Properties predicted by machine learning:

Formula, Symmetry, Theory, Predicted VBM–CBM gap [eV]
niobium zinc boride (Nb4ZnB), P4/mcc, ML-HSE06, 0.00
Mg18Si6H2N3F, Fm-3m, ML-HSE06, 0.74
strontium magnesium antimonide (SrMg5Sb4), P-3m1, ML-HSE06, 0.96
KBa2HfTaO7, P-1, ML-HSE06, 4.43
AlIn3Bi8O16F4, Ima2, ML-HSE06, 3.59
Cd4SbP3, P2_1, ML-HSE06, 0.89
lanthanum silver tin selenide (LaAgSnSe3), Cmc2_1, ML-HSE06, 1.66
lutetium oxide (Lu4O5), I2_12_12_1, ML-HSE06, 1.13
Al2GeS, I-42d, ML-HSE06, 1.82
strontium lutetium sulfide (SrLu2S4), Pnma, ML-HSE06, 2.67
CoSn(SO4)2, P-1, an ML model of an optimally tuned hybrid with spin-orbit coupling, 5.72
CICl6, C2/c, ML-HSE06, 2.07
K2SrGeO4, I-4, ML-HSE06, 4.95
calcium magnesium hafnium oxide (CaMgHf2O6), R3, ML-HSE06, 6.72
sodium magnesium chloride (Na2Mg3Cl8), R-3m, ML-HSE06, 6.64
iridium tantalum telluride (IrTaTe2), P2_1/c, ML-HSE06, 0.00
K6Ge2H5O4Cl, I4, ML-HSE06, 5.21
manganese titanium telluride (MnTiTe4), P2/m, ML-HSE06, 0.00
Ag16Ga16Te7Se24S, C2, ML-HSEsol, 1.34
rubidium copper zinc fluoride (Rb3Cu2ZnF9), P-3m1, ML-HSE06, 2.52
CaMgIBr3, Ima2, ML-HSE06, 4.95
SnSbTeSe2, P21/m, ML-HSE06, 0.00
Sc10TiGaRu12, R-3m, ML-HSE06, 0.00
SrBa7Ge16O40, C2, ML-HSE06, 4.78